A fitted model's guesses for known or invented materials:

Crystal; Space group; Theory; Predicted bandgap [eV]
ScNbF₇; I4/mmm, No. 139; ML-HSE06; 2.63
ScPBr₃Cl₅; C2/m, No. 12; ML-HSE06; 3.05
Li₂Zn₂PuS₅; C2/m, No. 12; ML-HSE06; 1.47
B₆AsSb₅; C2, No. 5; ML-DD-r2SCANH with spin-orbit coupling; 1.19
YScAl₂O₆; Pmn2₁, No. 31; ML-HSE06; 6.71
Rb2SrPu2O7; I4/mmm; ML-HSE06; 2.68
SrCdZr₂O₆; R3̄, No. 148; ML-HSE06; 5.34
CsLaCuWO₆; P2₁/m, No. 11; ML-HSE06; 3.67
CaBiO(BO₃); Pnma, No. 62; ML-GW (G0W0@r2SCAN); 5.58
PdSn₃S₆; R3̄, No. 148; ML-HSE06; 0.33
Ag₂Mg₂SeO₆; Fmmm, No. 69; ML-HSE06; 1.83
TlCr2InB4O12; Pmn21; ML-HSE06; 3.21
Li3ZnF6; R3; ML-HSE06; 0.09
Ta3Ge5Rh15W; P4/mmm; ML-HSE06; 0.00
SrGe₂F₁₁; Ima2, No. 46; ML-HSE06; 3.20
CsTlRh₂Br₈; P1̄, No. 2; ML-HSE06; 1.98
Sc₂InGa₃As₄P₂; P3̄, No. 147; ML-HSE06; 0.33
RbAcS₂; P6₃/mmc, No. 194; ML-HSE06 with spin-orbit coupling; 3.68
SiB6CP6; R3m; ML-HSE06; 1.49
Cu₂CoF₆; C2/m, No. 12; ML-HSE06; 3.46
Bi₂Si₇C₅N₄F₂; Cmc2₁, No. 36; ML-HSE06; 2.33
Cs₂ScVF₁₀; R3̄m, No. 166; ML-HSE06+D3; 4.15
BiCrGeO6; P42nm; ML-HSE06; 1.85
Mg₈Sn₃Se₁₄; P2/c, No. 13; ML-DD-RSH-CAM with spin-orbit coupling; 1.48